{"formula": "Nb–Ti–Ta–Y–O glass (11 at.% Nb, 8.9 at.% Ti, 8.2 at.% Ta, 2.4 at.% Y and 69.5 at.% O)", "xc": "ML-r²SCAN+rVV10", "remark": "a learned potential made the glass", "density [g/cm³]": 5.3}
{"formula": "In2Ti2O7", "sg": "C2/m", "case": "N incorporated on the O sublattice (N(O))", "xc": "ML-r²SCAN with HSE06 band edges", "remark": "further charges may be stable", "transition level above valence band (0/-1) [eV]": 2.1}